1. MgIn2S4(100) on Si(100), lattice match 2: ML-r2SCAN+rVV10 with HSE06 band edges band offset VBM(MgIn2S4) − VBM(Si) -1.62 eV
2. PdHf2O6 [P21/c], Nb on Hf's site: ML-r2SCAN with HSE06 band edges (remark: further charges may be stable) trap level Et − Ev (+1/0) 2.18 eV
3. Pb2Ta2O7 [Cmc21], (010) surface: ML-r2SCAN valence band maximum below the vacuum level 6.46 eV
4. ZrGeSb [P4/nmm]: ML-r2SCAN average linear thermal expansion coefficient at 300 K 10.7 10⁻⁶/K
5. Cu4RhMg5 [P4/mmm]: ML-r2SCAN ωp 6.54 eV
6. SrHfxGe1−xO3 (x = 0.5)/AgTaO3 heterostructure (substrate: NaNbO3(001)): an ML model of a dielectric-dependent hybrid with spin–orbit coupling (remark: this method failed a lab check) band offset CBM(AgTaO3) − CBM(SrHf0.5Ge0.5O3) -2.81 eV
7. Mo3Sc2O12 [Pbcn], interstitial Mo: ML-r2SCAN with HSE06 band edges (remark: further charges may be stable) acceptor ionization energy (0/-1) 4.59 eV
8. 52.3SiO2-16.3Na2O-16.3ZrO2-15.1TiO2 glass (mol%): ML-r2SCAN+rVV10 (remark: a learned potential made the glass) mass density (ρ) 2.95 g cm⁻³
9. Pd3MgBa8O16 [Pbam]: ML-r2SCAN+rVV10 lattice contribution to the thermal conductivity at 300 K (directional average, single isotope per element, r2SCAN + BTE) 2.30 W/mK
10. CaCu2TiO4 [P2/c], (010) surface, from the bulk band edges: ML-r2SCAN+U valence band maximum below the vacuum level 4.35 eV
11. TaB2/ZnO(000-1) metal-semiconductor junction: ML-r2SCAN energy per unit interface area -1.10 J/m^2
12. Zn2N2O7·2H2O [P2_1/c]: ML-r2SCAN+U K0 40.6 GPa
13. InxGa1−xAs (x = 0.875)/AlxGa1−xAs (x = 0.75) heterostructure (substrate: AlAs0.25Sb0.75(110)): ML-HSE06 with spin–orbit coupling (remark: this method failed a lab check) band offset VBM(In0.875Ga0.125As) − VBM(Al0.75Ga0.25As) 0.16 eV
14. film of ScRh3(100) on TaC(100): ML-r2SCAN+rVV10 (remark: this method failed a lab check) separation work 3.64 J/m^2
15. CuNaPO [P4/nmm]: ML-r2SCAN E_f -1.00 eV/atom
16. Ir9Ru3Fe4(113) surface [P4/mmm]: ML-r2SCAN γ_surf 2.62 J/m^2